Approximate values from a learned model for real and hypothetical materials (not simulated directly)

compound, space group, theory, result
NbCoRh intermetallic, #194, ML-r2SCAN meta-GGA, "ωp,max 3.51 eV"
CdSrRbKAs2, #161, ML-r2SCAN+rVV10 shifted to the HSE06 gap, zero-frequency electronic birefringence Δn(0) 0.214
Ti4PtCu intermetallic, #97, ML-r2SCAN meta-GGA, single-crystal elastic constant C13 120 GPa
NiRhSi2, P21, ML-r2SCAN+rVV10, V/N 12.5 Å³/atom